In place of calculations or measurements, all entries below give a machine-learned model's estimate of what the named method would yield. Some random noise has been added.

In this work, the binding energy E_b for neutral defects (positive = bound) for zirconium incorporated on the silicon sublattice next to the platinum interstitial in beta-Si3N4 at the ML-predicted HSE06 level is 1.2 eV.
Note on the Naᵢ–Na_Si center in diamond cubic Si: E_bind for neutral pair from neutral constituents (isolated defects minus complex) with ML-predicted HSE06 is 1.8 eV.
Note that the ML-predicted r2SCAN segregation energy (best interface site versus semiconductor bulk, negative values favour pile-up) for the W_i defect located at the Si(100)/Mo₂B (relaxed from COD 1511240) boundary (remark: an idealized interface) is -2.56 eV.
For substitutional In adjacent to substitutional Hf (InGe–HfGe) in Ge, ML-predicted HSE06 gives the association energy (neutral defects, positive if bound) as -0.19 eV.
When the (Te_O–C_i) defect complex in ZnO is treated with ML-predicted HSE06, the E_bind (positive means attraction) for neutral defects is -0.1 eV.
For reference, the ML-predicted HSE06 binding energy (positive if they attract) (between neutral defects) for As on Zn's site next to interstitial H in InGaZnO4 (P2/m, an ordered alloy) is about 1.2 eV.
Entry for one nickel atom in an interstitial position at the Si₃Ge(001) face beneath a layer of a-Y₂Zr₂O₇ (remark: an idealized interface; a learned potential made the glass): ML-predicted r2SCAN segregation energy per dopant atom = about 0.0 eV.
Next is a layer of RuAl(110) on a substrate of baddeleyite-type ZrO₂(111) with 8.1e14 atoms/cm² of chromium sandwiched between them (remark: not checked against measurements), where ML-predicted r2SCAN puts the relaxed work of separation at 1.8 J m-2.
For the Hf-Ga pair (Hf(i)–Ga(Si)) in zinc-blende SiGe (ordered alloy phase), ML-predicted HSE06 gives the pairing energy (neutral pair from neutral constituents, positive if bound) as 1.38 eV.
